Properties predicted by machine learning for real and hypothetical materials (not calculations).

[ML-r2SCAN+rVV10 with HSE06 band edges] Mg3MnS4 (P-43m), point defect Nb_Mn, in the growth that favours it most (remark: further charges may be stable): energy of defect formation with the Fermi level at the gap centre = 2.13 eV
[ML-r2SCAN with HSE06 band edges] V2Pd3Se8 (Pbam), Co on Pd's site, in the growth that favours it most (remark: further charges may be stable): energy of defect formation with the Fermi level at the gap centre = 0.39 eV
[ML-r2SCAN with HSE06 band edges] Be3Gd2O12W2 (I41/acd), point defect Be_i, in the growth that favours it most (remark: further charges may be stable): energy of defect formation with the Fermi level at the gap centre = -0.67 eV
[ML-r2SCAN with HSE06 band edges] Mg2O3Zn (P-3m1), point defect F_O, in the growth that favours it most (remark: further charges may be stable): energy of defect formation with the Fermi level at the gap centre = 0.04 eV
[ML-r2SCAN with HSE06 band edges] BFMg2O3 (Pnma), point defect H_i, in the growth that favours it most (remark: further charges may be stable): energy of defect formation with the Fermi level at the gap centre = 1.78 eV
[ML-r2SCAN+rVV10 with HSE06 band edges] Cd4S2SeTe (I-42m), point defect H_i, in the growth that favours it most (remark: further charges may be stable): energy of defect formation with the Fermi level at the gap centre = 1.24 eV
[ML-r2SCAN with HSE06 band edges] Ca4O10Sn3 (I4/mmm), point defect Sn_Ca, in the growth that favours it most (remark: further charges may be stable): energy of defect formation with the Fermi level at the gap centre = 0.09 eV
[ML-r2SCAN+rVV10 with HSE06 band edges] Cu3In3Mn2Se12Si4 (I-42m), point defect Se_Cu, in the growth that favours it most (remark: further charges may be stable): energy of defect formation with the Fermi level at the gap centre = 1.89 eV
[an ML model of the study of a defect (r2SCAN+rVV10, against HSE06's band edges)] Ag2GeHgSe3Te (Cm), point defect Mg_i (remark: further charges may be stable): defect formation enthalpy at mid-gap EF under the growth conditions most favourable to the defect = 1.30 eV
[ML-r2SCAN+rVV10 with HSE06 band edges] AsBi2S2 (C2/m), point defect V_As, in the growth that favours it most (remark: further charges may be stable): energy of defect formation with the Fermi level at the gap centre = 1.33 eV
[an ML model of the study of a defect (r2SCAN, against HSE06's band edges)] As4BeSi2Sr (I-4), point defect Al_Si (remark: further charges may be stable): defect formation enthalpy at mid-gap EF under the growth conditions most favourable to the defect = 0.02 eV
[ML-r2SCAN+rVV10 with HSE06 band edges] Bi2O5Se (Aem2), point defect Mg_Bi, in the growth that favours it most (remark: further charges may be stable): energy of defect formation with the Fermi level at the gap centre = 0.60 eV